Neural-network predictions for materials that may not exist (not simulated directly).

With ML-r2SCAN meta-GGA, we obtain for Li<sub>2</sub>HgSiSe<sub>4</sub> in P-42m a cohesive energy of 3.10 eV/atom.
Calculations on the cubic GaSb(100)/cation-ordered rock-salt Li<sub>3</sub>NbO<sub>4</sub>(100) heterointerface with ML-r²SCAN+rVV10 with HSE06 band edges yield a conduction offset (film less substrate) of -0.43 eV.